Within ML-DFT (r2SCAN), cubic Ir2ZnGe (#225) is found to have a K0 of 244 GPa. Li on the Hg site (Li_{Hg}) in tetragonal MgHgSi2P4 (#82) was studied in ML-hybrid DFT (HSE06) (remark: further charges may be stable), where its (0/1-) acceptor level above the valence band equals 0.06 eV. Within ML-DFT (r2SCAN), rhombohedral Zn3Ga2Se6 (#146) is found to have a predicted Eg of 1.69 eV. Within ML-DFT (r2SCAN), orthorhombic Ti4Mn3Co (#55) is found to have a predicted Eg of 0.00 eV. H on the Se site (H_{Se}) in triclinic Zr4Tl4Se3S7 (#1) was studied in ML-DD-RSH-CAM (remark: further charges may be stable), where its (1+/0) donor level above the valence band equals 1.40 eV. Within ML-DFT (r2SCAN), the orthorhombic Sr3Ag4Ge4(114) surface (#71) is found to have a surface energy per unit area of 0.78 J/m2. hexagonal GaN(11-20) on orthorhombic InS(100) was studied in ML-r2SCAN+rVV10 (remark: this method failed a lab check), where its W_sep equals 0.87 J/m2. crystalline Zr3Nb on amorphous HfO2 with 4.5 O/nm² between them was studied in ML-DFT (r2SCAN) (remark: a learned potential made the glass), where its unrelaxed work of adhesion equals 3.40 J/m2.